Estimates, from a fitted model

Columns: ML-estimated band-gap energy [eV]; ML-estimated mean atomic volume [Å^3]
Nb7Rb3O19 3.63, 15.3
Cs4As2S4O3 2.91, 29
CuSO3 3.18, 12.5
Pb0.9Ta0.1Te0.5Se0.35S0.15 0.42, 30
FePb2Nb0.1C5.9N6 3.73, 16.3
Zr0.85Sc0.15O1.9524 (zirconium scandium oxide) (No. 137) 5.33, 11.4
YP1.95V0.05BiO8 4.21, 13.1
Sr2.82Ca0.18Bi1.06N0.97O0.05 (Pm-3m) 0.90, 28
Sr3LaRhO6 2.38, 14.8
Sn0.88Ga0.12O2 (tin gallium oxide) 3.90, 11.6
SnGeSe3 1.55, 27
In2AlTe3 (indium aluminum telluride) 0.65, 30
SrZnSnSe4 (strontium zinc tin selenide) 2.13, 28
AgAl3GeS7 3.02, 21
NdSb0.29Te1.71 0.54, 30
La0.15Pr0.85VO4 (lanthanum praseodymium vanadium oxide) (No. 141) 3.34, 14.8